Surrogate-model predictions

- polar orthorhombic HfO2, Be on Hf's site next to Y on Hf's site: ML-estimated HSE06 (remark: shallow levels aren't counted) 0/-1 thermodynamic level (from VBM) 1.05 eV
- 4H-SiC, Be_Si-Cu_i complex: ML-HSE06 (remark: shallow levels aren't counted) E(0/-1) − E_VBM 0.54 eV
- HfZrO4 (Pc), nearest-neighbour configuration of Mg substituting for Zr and substitutional Mg on the Zr site, an ordered alloy: surrogate HSE06 (remark: shallow levels aren't counted) transition level for 0/-2 relative to the VBM 1.42 eV